Crystal & Theory & Rigid work of separation [J/m²] \\
\hline
monolayer PdS2 on VTe2 & ML-r2SCAN+rVV10 & 0.29 \\